Formula  Symmetry  Theory  Electron density of states mass [m_e]
KCuO2  Cmcm  ML-DFT-r2SCAN  4.6